Learned estimates of DFT results for possibly hypothetical materials (not first-principles results).

## AgCd2GaS4 (space group I-42m), Yb substitutional on Cd
ML-r2SCAN with HSE06 band edges results
remark: further charges may be stable
(+/0) donor level above the valence band: 0.90 eV

## Zn5Te3Se2 (space group I-4m2), Se-site vacancy
ML-DFT-HSE06 results
remark: further charges may be stable
(+/0) donor level above the valence band: 0.92 eV